Approximate values from a learned model for known or invented materials.

Crystal & Symmetry & Functional & Room-temperature resistivity [μΩ-cm] \\
\hline
trigonal CNP$_{2}$Zr$_{4}$ & P$\bar{3}$m1, #164 & ML-r2SCAN & 29 \\
tetragonal CuSb$_{4}$Ti$_{2}$ & P$\bar{4}$m2, #115 & ML-r2SCAN & 38 \\
rhombohedral Al$_{4}$Zn & R$\bar{3}$m, #166 & ML-r2SCAN & 3.8 \\
tetragonal NiSrTi & P4/nmm, #129 & ML-r2SCAN & 41 \\
tetragonal As$_{2}$FePd$_{4}$ & P4$_{2}$/mnm, #136 & ML-r2SCAN & 49 \\
hexagonal CoLa$_{2}$NOs$_{3}$Si$_{8}$ & P6$_{3}$/mmc, #194 & ML-r2SCAN & 59 \\
rhombohedral Ni$_{3}$Pr$_{2}$Si & R$\bar{3}$m, #166 & ML-r2SCAN & 40 \\
Ba2Pd3Ga4Ge & P-4m2 & ML-r2SCAN & 55 \\
triclinic Pt$_{3}$Ru$_{3}$Sb$_{3}$Te$_{5}$Y$_{3}$ & P1, #1 & ML-r2SCAN & 102 \\
hexagonal CTi & P$\bar{6}$m2, #187 & ML-PBEsol & 16 \\
tetragonal LaPdSn$_{2}$ & P4/nmm, #129 & ML-PBEsol with spin–orbit coupling & 50 \\
cubic GaHo$_{2}$Rh & F$\bar{4}$3m, #216 & ML-r2SCAN & 65 \\
tetragonal B$_{2}$CCo$_{2}$Th & I4/mmm, #139 & ML-PBEsol with spin–orbit coupling & 19 \\
La2Rh2Sr & P4/mbm & ML-r2SCAN & 90 \\
orthorhombic AlHf$_{3}$N & Cmcm, #63 & ML-r2SCAN & 29 \\
cubic BeRh$_{4}$Ru$_{4}$ & F$\bar{4}$3m, #216 & ML-PBEsol & 18 \\
Pr3FeSi10 & Pmmm & ML-r2SCAN & 59 \\
CuMnTe2 & I-42d & ML-PBEsol & 42 \\
triclinic Ge$_{3}$Ru & P$\bar{1}$, #2 & ML-r2SCAN & 73 \\
ZrNiSi3 & Cmmm & ML-r2SCAN & 28 \\
TiTaB2 & Pmmm & ML-r2SCAN & 12 \\
Ti3Te2 & I4/mmm & ML-PBEsol with spin–orbit coupling & 64 \\
trigonal B$_{4}$Li$_{2}$Ni$_{3}$ & P$\bar{3}$m1, #164 & ML-r2SCAN & 21 \\
Zr4GeB4N & P63/mmc & ML-PBEsol & 37 \\
orthorhombic Ge$_{2}$NTa$_{4}$ & Pbam, #55 & ML-r2SCAN & 51 \\
monoclinic C$_{3}$Hf$_{2}$Ti$_{2}$ & C2/m, #12 & ML-r2SCAN & 21 \\
orthorhombic LaSc$_{2}$ & Pnma, #62 & ML-r2SCAN & 147 \\
tetragonal NO$_{28}$Sr$_{7}$TaTi$_{22}$ & P4/nmm, #129 & ML-PBEsol & 50 \\
tetragonal Al$_{35}$Fe$_{4}$Hf$_{3}$ & I4/mmm, #139 & ML-r2SCAN & 55 \\
tetragonal As$_{5}$Hf$_{4}$Ta & I4/m, #87 & ML-PBEsol & 33 \\
hexagonal Pd$_{3}$Sc$_{5}$ & P6$_{3}$/mcm, #193 & ML-r2SCAN & 139 \\
SmSc5Sb2Pd6Rh2 & C2/m & ML-r2SCAN & 50 \\